Source of all values: a machine-learned model estimating the named method's output, not calculations or measurements. Some random noise has been added.

In ML-r2SCAN, the dopant segregation energy (best interface site relative to the semiconductor interior, negative if the interface is preferred) associated with Mg at a site normally held by Ge at the interface of Ge(001) with an overlayer of amorphous TiZrO4 (remark: an idealized interface; a learned potential made the glass) is -3.3 eV.
Our ML-HSE06 estimate of the binding energy (separated minus paired, all defects neutral) for a single N atom replacing Si in the first coordination shell of a single Ni interstitial in Si is 1.10 eV.
Q: What is the ML-r2SCAN interfacial segregation energy for interstitial Ru at the interface of IrSn on Ge(001) (remark: an idealized interface)? A: -2.1 eV.
The ML-r2SCAN+rVV10 functional places the work of separation after relaxation for the W(110)/ZnO(10-10) (wurtzite structure) junction incorporating 0.57 ML of Al (remark: this method failed a lab check: a work of adhesion's change between two substrates) at 2.4 J/m².
Property: minimum segregation energy (interface minus semiconductor interior, at the most favourable site); system: the Au_i defect at an interface site in the amorphous Hf0.7Ga0.3O1.85/SiGe3(001) stack (remark: an idealized interface; a learned potential made the glass); ML-r2SCAN value: -0.7 eV.
For reference, the ML-r2SCAN+rVV10 relaxed interfacial work of separation for a layer of TiAl(101) on a substrate of polar orthorhombic hafnia-type HfO2(110) with Ti at 0.35 monolayer coverage sandwiched between them (remark: this method failed a lab check: a work of adhesion's change between two substrates) is 2.4 J/m².
If ML-r2SCAN+rVV10 is used for W(110) bonded to N-ended TaN(11-21) (ε-TaN structure) with a sheet density of 8.6e14 F atoms per cm² in between (remark: this method has passed no lab check, and failed one on pairs that react), the resulting relaxed separation energy per unit area is about 1.3 J/m2.
Applied to an interface holding 3.1 atoms/nm² of N between Ag(001) and W2C(111) (ζ-Fe2N structure) (remark: not checked against measurements), ML-r2SCAN gives the relaxed adhesion energy (work per area to split the interface, minimized over which surface keeps the impurity) as 1.0 J/m2.
In the case of a single Ta interstitial at the junction of YGa2 and SiGe(110) (remark: an idealized interface), the energy of segregation (dopant at the optimal interface site minus dopant in the semiconductor) from ML-r2SCAN is -1.2 eV.
ML-HSE06 puts the pair binding energy (neutral charge states, negative if unbound) for substitutional La on the Ga site next to a single B interstitial in GaN at about 0.8 eV.
Applied to Sc at an interstitial site immediately neighbouring one Co atom in place of a host B atom in cubic BN, ML-HSE06 gives the pair binding energy (neutral charge states, negative if unbound) as 4.95 eV.
In the case of an extra Pt atom between lattice sites held at a vacancy whose nearest neighbours include two N in Si, the interstitial trapping energy (energy before capture minus energy after, neutral charge states throughout) from ML-HSE06 is 3.5 eV.
The ML-HSE06 prediction for the trapping energy (energy released when the neutral cluster binds one more neutral interstitial) of one S atom in an interstitial position added to a single N4V defect in Si (Fd-3m) is 1.8 eV.
Next is an interstitial Zr atom in the first coordination shell of the Re_Ge substitutional defect in Ge, where ML-HSE06 puts the defect binding energy (pair and separate parts all uncharged, positive means bound) at about 1.8 eV.
In this work, the dopant segregation energy for an interstitial C atom in the interfacial region of Er/SiGe(001) (remark: an idealized interface) at the ML-r2SCAN level is -3.5 eV.
Turning to interstitial Au at an interface site in the TaNi2Ga/Ge(001) stack (remark: an idealized interface), the ML-r2SCAN segregation energy (dopant energy at the best interface site minus that inside the semiconductor) amounts to -1.7 eV.
For a single S interstitial paired with the P_O substitutional defect at nearest-neighbour distance in In2O3 (Ia-3), we find the ML-HSE06 pair binding strength (energy by which the neutral pair lies below its separate neutral constituents) to be about 1.8 eV.
For the interfacial dopant segregation energy of the S_i defect at the interface between Ta5Si3 (relaxed from COD 1528331) and SiGe(001) (remark: an idealized interface), ML-r2SCAN yields -2.97 eV.
